Estimates for ideal, clean interfaces

At the ML-predicted r2SCAN+rVV10 level, Co₂MnSn(100) on top of AuSn(101̄1) shows a work of separation of 2.91 J/m². At the ML-predicted r2SCAN+rVV10 level, Cu₂SnTe₃(121) on top of tantalum dioxide (101) shows a work of separation of 1.17 J/m². According to ML-predicted r2SCAN+rVV10, Pm-3m SrTl(100) on R3m ZrCl2(0001) (remark: this method failed a lab check: work of separation) has a work of separation of 0.54 J/m². At the ML-predicted r2SCAN+rVV10 level, niobium(110) on top of strontium chloride (110) (remark: this method failed a lab check: work of separation) shows a work of separation of 0.72 J/m². According to ML-predicted r2SCAN+rVV10, cobalt distannide (101) on top of strontium hydride bromide (001) (remark: this method failed a lab check: work of separation) has a work of separation of 0.25 J/m². According to ML-predicted r2SCAN+rVV10, magnesium stannide (111) on top of strontium nitride iodide (0001) has a work of separation of 0.3 J/m². According to ML-predicted r2SCAN+rVV10, the TaN-terminated ditantalum nitride (101̄1)/iron(110) interface (remark: this method has passed no lab check, and failed one on pairs that react) has a work of separation of 3.34 J/m². According to ML-predicted r2SCAN+rVV10, I4/mcm SrS2(112) on C2/m Zn2V2O7(110) has a work of separation of 0.97 J/m². According to ML-predicted r2SCAN+rVV10, the platinum silicide (210)/aluminum(111) interface (remark: this method has passed no lab check, and failed one on pairs that react) has a work of separation of 2.33 J/m². According to ML-predicted r2SCAN+rVV10, LaGa₂(101̄1) on top of sodium selenide (110) (remark: this method failed a lab check: work of separation) has a work of separation of 0.72 J/m². At the ML-predicted r2SCAN+rVV10 level, copper(110) on top of TiGa₃(101) shows a work of separation of 3.23 J/m². At the ML-predicted r2SCAN+rVV10 level, C2/m TaTe2(20-1) on Im-3m W(100) shows a work of separation of 2.16 J/m².